Neural-network predictions for materials that may not exist (not first-principles results)

When TaNb2TeIBr3Cl3 in Cm is calculated with ML-r²SCAN, the high-frequency dielectric constant ε_∞ (r2SCAN) is 6.22.
When Cs2DyAlS5 in P63/mmc is calculated with ML-HSE, the high-frequency dielectric constant is 3.99.
We ran ML-r²SCAN on Na₃GeTe₃ in C2/c and found that its high-frequency dielectric constant ε_∞ (r2SCAN) is 5.97.
We ran ML-r²SCAN on Al₂Na₄SbTe₂I₃ in P4̄m2 and found that its high-frequency dielectric constant ε_∞ (r2SCAN) is 4.82.
When PuCe₃Rb₄Se₈ in P4mm is calculated with ML-r²SCAN, the high-frequency dielectric constant is 4.89.
We ran ML-HSE on LaSeO₄ in I4₁/a and found that its high-frequency dielectric constant is 3.54.
When ZnCs₄Te₅ in C2/c is calculated with ML-HSE, the high-frequency dielectric constant is 4.87.
We ran ML-r²SCAN on Y8Cu7AuSe8S8 in P-1 and found that its high-frequency dielectric constant ε_∞ (r2SCAN) is 8.5.
When TlErTe2 in R-3m is calculated with ML-r2SCAN and r2SCAN+rVV10, the high-frequency dielectric constant is 9.0.
When SnPb₃Ge₄Te₈ in Cm is calculated with ML-r²SCAN, the high-frequency dielectric constant is 31.5.
We ran ML-r²SCAN on U₃LiNa₃S₈ in R3̄m and found that its high-frequency dielectric constant ε_∞ (r2SCAN) is 5.61.
We ran ML-r²SCAN on Co₄GeS₈ in F4̄3m and found that its high-frequency dielectric constant is 13.8.
We ran ML-r²SCAN on Ba₃TeO₆ in P2₁/c and found that its high-frequency dielectric constant is 3.70.
We ran ML-r²SCAN on LiSH in Ama2 and found that its high-frequency dielectric constant ε_∞ (r2SCAN) is 2.88.
When TiBa₂S₄ in P2₁ is calculated with ML-r²SCAN, the high-frequency dielectric constant ε_∞ (r2SCAN) is 4.95.
When wurtz-stannite ZnAg₂SiS₄ is calculated with ML-r²SCAN, the high-frequency dielectric constant is 5.78.